A fitted model's guesses:

Calculations on BaPdSc2O6 (space group P21/c) with ML-r2SCAN yield a mean electron effective mass of 4.2 electron masses.
With ML-r2SCAN, we obtain for Bi6UO12 (space group R-3) a mean electron effective mass of 20.7 electron masses.
Calculations on Li2PdF4 (space group P21/c) with ML-r2SCAN yield a mean electron effective mass of 10.7 electron masses.
With ML-r²SCAN+rVV10, we obtain for PdB12S11O54 (space group P1) a mean electron effective mass of 27.1 electron masses.
Calculations on BaCa7Mn6Ti2O24 (space group Amm2) with ML-r²SCAN+U yield a mean electron effective mass of 0.48 electron masses.
Calculations on Cs2AlTi2BO8 (space group I-42d) with ML-r2SCAN yield a mean electron effective mass of 6.0 electron masses.
Calculations on KAu(IO3)4 (space group C2) with ML-r2SCAN yield a mean electron effective mass of 7.0 electron masses.
With ML-r2SCAN, we obtain for LaV3N6 (space group P21/m) a mean electron effective mass of 1.77 electron masses.
With ML-r²SCAN+rVV10, we obtain for Tl2HgZn2I6 (space group P-1) a mean electron effective mass of 0.66 electron masses.
With ML-r²SCAN+rVV10, we obtain for Pb3SnF8 (space group R-3m) a mean electron effective mass of 0.80 electron masses.
Calculations on Sr3CaV12O32 (space group Cmmm) with ML-r²SCAN+U yield a mean electron effective mass of 8.7 electron masses.
With ML-r2SCAN, we obtain for Dy2Ni(MoO4)2(TeO3)2 (space group C2) a mean electron effective mass of 5.3 electron masses.
Calculations on Lu2GeO5 (space group F222) with ML-r2SCAN yield a mean electron effective mass of 0.43 electron masses.
With ML-r2SCAN, we obtain for BaAsO3 (space group P-4n2) a mean electron effective mass of 1.35 electron masses.
With ML-r2SCAN, we obtain for Cu2ZnGeO4 (space group P2/m) a mean electron effective mass of 0.48 electron masses.
Calculations on AgBiSiS4 (space group I-4) with ML-r2SCAN yield a mean electron effective mass of 0.91 electron masses.
Calculations on ZnInSbSe (space group R3m) with ML-r2SCAN yield a mean electron effective mass of 0.085 electron masses.
With ML-r2SCAN, we obtain for LiCaN (space group P42/mmc) a mean electron effective mass of 0.32 electron masses.
Calculations on Ca2CdGe2O7 (space group P-421m) with ML-r2SCAN yield a mean electron effective mass of 0.42 electron masses.
With ML-r²SCAN+rVV10, we obtain for TlGeCl3 (space group P-62m) a mean electron effective mass of 0.64 electron masses.
Calculations on DySc4AlO9 (space group C2) with ML-HSE06 with spin-orbit coupling where it matters, over all directions yield a mean electron effective mass of 1.26 electron masses.
With ML-r2SCAN, we obtain for MnTi3O7 (space group C2) a mean electron effective mass of 3.1 electron masses.
Calculations on NbO(PO4) (space group Cc) with ML-r2SCAN yield a mean electron effective mass of 2.02 electron masses.
Calculations on Rb4HFCl2 (space group P2/m) with ML-r²SCAN+rVV10 yield a mean electron effective mass of 0.79 electron masses.